# Output of a DFT surrogate for possibly hypothetical materials

## LiMg2Cu4FeO8 (No. 115)
ML-r2SCAN+U results
magnetic moment: 0.000 μB per atom

## Rb2MgSnPdCl8 (No. 14)
ML-r2SCAN+rVV10 results
estimated least direct gap slope with log volume: 1.35 eV

## copper molybdenum oxide CuMoO4 (No. 84)
ML-r2SCAN+U results
magnetic moment: 0.000 μB per atom

## potassium iron aluminum hydride KFeAlH6 (No. 74)
ML-r2SCAN meta-GGA results
distance to the next conduction band of its spin: 0.32 eV

## Hf-Mo-Al compound Hf4Mo3Al (No. 229)
ML-r2SCAN meta-GGA results
Young's modulus: 160 GPa

## Sr6Zn7Al16 (Fm-3m)
ML-r2SCAN meta-GGA results
hydrostatic bulk modulus: 60 GPa

## Sr4EuGd2SiCl12 (P21/m)
ML-r2SCAN+rVV10 results
density: 3.63 g/cm³

## Fe-Co-Pt-W compound FeCo6Pt5W (No. 42)
ML-r2SCAN meta-GGA results
states at the Fermi level: 0.652 per eV per atom